compound; space group; system; functional; result
Ni₂Te₅PdS₁₀(110) slab; #10; -; ML-r2SCAN; F adsorption energy (r2SCAN) 0.2 eV
Ti2Cr; P2/m; (010) surface; ML-r2SCAN; O adsorption energy (r2SCAN) -3.4 eV
TaZr5B4; C2/m; (100) surface; an ML model of the study of adsorption in HSE06+D4 (starting from r2SCAN's structures); HSE06+D4 adsorption energy of hydrogen -1.4 eV
FeCo7As8; Cm; (021) surface; ML-RPBE; E_ads(O) from RPBE 0.8 eV
ZrTi₄Ga₂(010) slab; #65; -; ML-r2SCAN; H adsorption energy (r2SCAN) -0.7 eV
Ga₂O(010) slab; #7; -; ML-RPBE; E_ads(Cl) from RPBE -0.8 eV
PrSiSb₂(102) slab; #129; -; ML-RPBE; E_ads(O) from RPBE -1.2 eV
Mo₄P₅(112̄2) slab; #143; -; ML-RPBE; E_ads of OH (RPBE) -0.6 eV
Al₂GeTe(110) slab; #122; -; ML-RPBE; E_ads(H) from RPBE 0.1 eV
Co10Be11Al5; Cm; (010) surface; ML-r2SCAN; H adsorption energy (r2SCAN) -0.9 eV
Pt3Bi2Te2; I213; (110) surface; ML-RPBE; E_ads(H) from RPBE -0.2 eV
Co2NbAl; P63/mmc; (10-12) surface; an ML model of the study of adsorption in HSE06+D4 (starting from r2SCAN's structures); HSE06+D4 adsorption energy of sulfur -3.2 eV